Estimates from a network trained on simulations:

compound; symmetry; functional; remark; result
glassy tin zinc indium oxide (Sn0.49Zn0.31In0.2O1.59); -; ML-r2SCAN+rVV10; a learned potential made the glass; Young modulus 116 GPa
MnCl2 (manganese chloride); R-3m; ML-r2SCAN+U+rVV10 and HSE06; -; static εr 6.4